Estimates for ideal, clean interfaces

cubic YPt2(110)/orthorhombic FeAs2(010) interface by ML-predicted r2SCAN+rVV10 (remark: this method failed a lab check: work of separation) → W_sep 2.2 J/m²
tetragonal Ba2TiSi2O8(100)/hexagonal BN(0001) interface by ML-predicted r2SCAN+rVV10 → W_sep 0.4 J/m²
Fm-3m ZrB12(111) on Pm-3m PrCd(100) by ML-predicted r2SCAN+rVV10 → W_sep 3.9 J/m²
C2/m TaTe2(20-1) on I4/mcm Co2B(110) by ML-predicted r2SCAN+rVV10 → W_sep 1.8 J/m²
cubic LaS(100)/orthorhombic ZrSi2(001) interface by ML-predicted r2SCAN+rVV10 → W_sep 1.4 J/m²
Ce(111)/Al2O3(100) (β-gallia type) by ML-predicted r2SCAN+rVV10 (remark: this method failed a lab check: a work of adhesion's change between two substrates) → W_sep 1 J/m²
cubic Mo3Al2C(100)/cubic ErSb(100) interface by ML-predicted r2SCAN+rVV10 → W_sep 2.3 J/m²
cubic Mo3Si(110)/tetragonal NbGa3(112) interface by ML-predicted r2SCAN+rVV10 → W_sep 4 J/m²
tetragonal Ti5Se4(110)/tetragonal SrBr2(100) interface by ML-predicted r2SCAN+rVV10 (remark: this method failed a lab check: work of separation) → W_sep 0.5 J/m²
trigonal Ta2N(0001)/hexagonal MoSe2(0001) interface by ML-predicted r2SCAN+rVV10 (remark: this method failed a lab check: work of separation) → W_sep 1.6 J/m²
Cmcm NiB(010) on Pnnm OsSb2(101) by ML-predicted r2SCAN+rVV10 (remark: this method failed a lab check: work of separation) → W_sep 2.3 J/m²
rhombohedral Ba3Nb2O8(0001)/cubic LaP(100) interface by ML-predicted r2SCAN+rVV10 → W_sep 0.4 J/m²
I41/amd Mo2N(100) on Cmcm KCuO2(010) by ML-predicted r2SCAN+rVV10 (remark: this method failed a lab check: work of separation) → W_sep 0.3 J/m²
cubic Cs2PbCl6(111)/rhombohedral Cs2O(0001) interface by ML-predicted r2SCAN+rVV10 → W_sep 0.6 J/m²
tetragonal RuO2(100)/cubic PtIn2(110) interface by ML-predicted r2SCAN+rVV10 → W_sep 1.7 J/m²
orthorhombic BaPd(111)/cubic Si(100) interface by ML-predicted r2SCAN+rVV10 (remark: this method failed a lab check: work of separation) → W_sep 2.1 J/m²
hexagonal MoP(10-10)/trigonal HfSe2(0001) interface by ML-predicted r2SCAN+rVV10 (remark: this method failed a lab check: work of separation) → W_sep 0.4 J/m²
trigonal CaSb2O6(10-11)/tetragonal MgGeAs2(110) interface by ML-predicted r2SCAN+rVV10 → W_sep 1.1 J/m²
rhombohedral PdCoO2(01-12)/orthorhombic BaZnOS(010) interface by ML-predicted r2SCAN+rVV10 (remark: this method failed a lab check: work of separation) → W_sep 1.3 J/m²
monoclinic SrBiO3(011)/rhombohedral Ba2BiSbO6(0001) interface by ML-predicted r2SCAN+rVV10 → W_sep 1.7 J/m²
orthorhombic Pt3Ge2(100)/orthorhombic Ni2Ge(100) interface by ML-predicted r2SCAN+rVV10 → W_sep 3.1 J/m²
Fm-3m PbS(100) on P63/mmc SrAgP(10-10) by ML-predicted r2SCAN+rVV10 → W_sep 0.9 J/m²
R-3m Sb(0001) on Immm CsO(010) by ML-predicted r2SCAN+rVV10 (remark: this method failed a lab check: work of separation) → W_sep 0.4 J/m²
tetragonal FePd(001)/orthorhombic NdRhO3(100) interface by ML-predicted r2SCAN+rVV10 (remark: this method failed a lab check: work of separation) → W_sep 3.8 J/m²